# Estimates from a network trained on simulations (not calculations)

| Compound | Symmetry | System | Functional | Remark | Result |
|---|---|---|---|---|---|
| SiAlON glass (23 at.% Si, 16.7 at.% Al, 38.6 at.% O and 21.7 at.% N) | - | - | an ML model of a learned potential | - | density 2.8 g/cm³ |
| SrBaB2O5 | P21/c | Ba on Sr's site | ML-DD-RSH-CAM | further charges may be stable | transition level above valence band (+1/0) 2.0 eV |
| Zr<sub>4</sub>SiN<sub>3</sub> | P6<sub>3</sub>/mmc | - | ML-r²SCAN+rVV10 | - | shear modulus 120 GPa |
| PrH<sub>2</sub>I | R-3m | - | ML-r²SCAN+rVV10 | - | hole mass 0.5 m_e |
| monolayer WS2 on NiSi2(110) | - | - | ML-r²SCAN+rVV10 | - | unrelaxed work of separation 0.4 J/m² |
| lead indium telluride (PbInTe) | R-3m | - | ML-r2SCAN | - | resistivity at 300 K 74 μΩ cm |
| Th-Mg-Ni-Sn compound Th<sub>2</sub>MgNiSn<sub>4</sub> | R3m | neutral missing nickel atom, Ni-rich | ML-r2SCAN | - | defect formation energy 1.0 eV |
| barium hafnium copper oxide (BaHf<sub>2</sub>CuO<sub>6</sub>) | C2/c | (10-1) face | ML-r²SCAN+rVV10 | - | ionization potential 5.3 eV |
| AgTi<sub>4</sub>(PO<sub>4</sub>)<sub>6</sub> | P-1 | - | ML-r2SCAN | - | hole mass 8 m_e |
| Ti10As3Te3 | P-62m | - | ML-PBEsol | - | predicted band gap 0.0 eV |
| barium zinc oxide (Ba<sub>3</sub>ZnO<sub>4</sub>) | P2<sub>1</sub>/m | (10-1) face | ML-r2SCAN | - | ionization potential 3.0 eV |
| EuLu3Nb2Ru2O12 | P4/mmm | - | ML-HSE06 | - | predicted band gap 0.1 eV |
| C2/m As<sub>2</sub>Te<sub>3</sub>(100) covered by Fm-3m ZrN(100) | - | - | ML-r²SCAN+rVV10 | this method failed a lab check | work of separation 1.2 J/m² |
| P4/mbm KAlF4(102) on P3121 GaPO4(10-10), fit 3 | - | - | ML-r²SCAN+rVV10 with HSE06 band edges | - | valence offset (film less substrate) -0.2 eV |
| ruthenium gallium boride (Ru<sub>2</sub>GaB<sub>2</sub>) | I4/mmm | - | ML-r2SCAN | - | mean linear thermal expansion at 300 K 7 ppm/K |
| strontium gold oxide (SrAuO<sub>2</sub>) | Pba2 | (110) face | ML-r2SCAN | - | ionization potential 4.0 eV |
| junction between InGaP (50% In) and SiGe (87.5% Ge), coherently strained to (001)-oriented Ge | - | - | ML-HSE06 with spin–orbit coupling | this method failed a lab check | electron barrier from the first layer into the second -0.1 eV |
| Mg3FeInN4 | P21/c, monoclinic | - | ML-r2SCAN | - | hole mass 3.0 m_e |
| Mg-Ni-Pd compound Mg<sub>3</sub>NiPd<sub>12</sub> | P4/mmm | (110) face | ML-r2SCAN | - | work function 4.5 eV |
| Fm-3m LiI(100)/R-3c LaAlO<sub>3</sub>(01-12) interface | - | - | ML-r²SCAN+rVV10 with HSE06 band edges | - | valence offset (film less substrate) 0.7 eV |
| Sc<sub>3</sub>CoC<sub>4</sub>/Ga<sub>2</sub>AsP(110) | - | - | ML-r2SCAN | - | interface energy 0.0 J/m² |
| GaAl3As4 | R3m | As vacancy | ML-HSE06 | further charges may be stable | transition level above valence band (+1/0) 1.1 eV |
| rubidium mercury chloride (Rb<sub>2</sub>HgCl<sub>4</sub>) | P2<sub>1</sub>2<sub>1</sub>2 | - | ML-DD-r²SCANH with spin-orbit coupling | - | predicted band gap 5.8 eV |
| Mn2B | I4/mcm | (100) surface | ML-r2SCAN | - | work function 4.3 eV |